Machine-learning estimates, not calculations

Compound; Case; Functional; Equilibrium binding energy at the host's own trapped hole's level [eV]
m-HfO2; 1NN complex of substitutional In on the Hf site with Li at a site normally held by Hf; estimated HSE06; 0.57